Calculated results with some random noise added

With approximate HSE, we obtain for the O_i–Ge_Si pair in silicon an Eb for neutral pair from neutral constituents (isolated defects minus complex) of -0.22 eV.
With approximate HSE, we obtain for F on O's site next to Mg on Al's site in θ-Al2O3 in C2/m an Eb for neutral pair from neutral constituents (isolated defects minus complex) of 6.74 eV.
With approximate HSE, we obtain for N on O's site next to Y on Hf's site in monoclinic HfO2 in P21/c (remark: the host may rearrange around N_O–Y_Hf(+1)) an Eb for N_O²⁺ + Y_Hf⁻ ⇌ (N_O–Y_Hf)⁺ (isolated defects minus complex) of 0.24 eV.